Estimates, from a fitted model

For each compound: ML-estimated Young's modulus [GPa]; ML-estimated highest phonon frequency [cm⁻¹]; ML-estimated enthalpy of formation [eV/atom]; ML-estimated rigidity [GPa]; ML-estimated bulk modulus [GPa]
AlBIr (Cmcm, no. 63) 274, 730, -0.56, 110, 230
Cr2NbAsS8 63, 452, -0.73, 26.1, 36
C4Cu9 (P-43m, no. 215) 155, 654, 0.45, 59, 150
Fe3Te2O4N (Fm-3m, no. 225) 88, 862, -1.02, 33.9, 70
MnBiTeO 52, 394, -0.88, 20.0, 46
Al2Bi3O11PSr 115, 993, -2.38, 45.6, 90
La0.42Ho2.58NbO7 194, 854, -3.65, 77, 140
Ti3CuAs2C6O24 69, 1620, -1.87, 27.6, 44
TiCoNi 201, 343, -0.37, 72, 180
Mn2OB2 290, 901, -0.98, 120, 180
Fe3.59Ge0.41N0.95 191, 625, -0.10, 71, 170
N6AlSiC4 69, 2145, -0.21, 26.2, 65
Ti3Zn3N 228, 569, -0.78, 91, 160
ZnKPd2Sb2 (F-43m, no. 216) 58, 204, -0.50, 21.3, 58
Nd2Sn2S7 82, 346, -1.40, 32.9, 73
NaIn4 27.8, 161, -0.15, 10.5, 32
Ti2C0.9B0.1N 470, 708, -1.44, 195, 270
Ti0.93In0.07 124, 272, -0.07, 47.1, 110
Ta0.72V0.28C 503, 709, -0.68, 215, 330
ScSnS3 (P-31m, no. 162) 52, 367, -1.33, 21.0, 36
Y2ZnSi2O8 166, 986, -3.36, 63, 140
Pt0.94Rh0.06 (Fm-3m, no. 225) 167, 201, 0.04, 63, 280
Zr3Ta2 65, 210, -0.05, 24.4, 110
YP2 127, 414, -1.18, 51, 80
HfZrCN 439, 622, -1.60, 184, 250
MgTi2Se5 70, 314, -1.26, 27.0, 58
HfSbRu 152, 224, -0.67, 57, 160
V7W6 204, 296, -0.06, 77, 240
Ba10SrLiGe8 42.8, 265, -0.64, 17.7, 31
Ge2SC (P63/mmc, no. 194) 69, 883, -0.01, 27.5, 39
Ti0.8V0.2C (Fm-3m, no. 225) 469, 680, -0.88, 196, 250
Ta0.98Ti0.784Zr0.196V0.04C2 508, 728, -0.89, 213, 280